ML-HSE06 gives amorphous strontium silicon aluminum tantalum oxide (Si/(Sr+Si+Al+Ta) = 0.21, Al/(Sr+Si+Al+Ta) = 0.17, Ta/(Sr+Si+Al+Ta) = 0.05) (remark: a learned potential made the glass) a predicted Eg (with band tails) of 4.91 eV. ML-r²SCAN predicts that Re2Ca2KTlO10 [P4/nmm, No. 129] has a predicted Eg of 2.17 eV. ML-HSE06 predicts that TaTlO4 [C2/c, No. 15] has a hole effective mass of 2.02 m_0. an ML model of a dielectric-dependent hybrid + spin-orbit coupling predicts that La0.5Y0.5Al0.25Sc0.75O3/KNbO3 on PbHf0.75Ti0.25O3(001) (remark: this method failed a lab check) has a VBO (La0.5Y0.5Al0.25Sc0.75O3 − KNbO3) of -0.26 eV. ML-r²SCAN gives K3TeF7 [Cm, No. 8] a hole effective mass of 11.6 m_0. ML-r²SCAN predicts that BeTi4C2 [Cmcm, No. 63] has a resistivity ρ at 300 K of 35.0 μΩ·cm. ML-r²SCAN predicts that AgCu11Ga3Sc2Mg2 [P-42m, No. 111] has a formation energy per atom of -0.18 eV per atom. ML-r²SCAN predicts that SnTiHfC [P-6m2, No. 187] has a bulk modulus B0 of 146 GPa.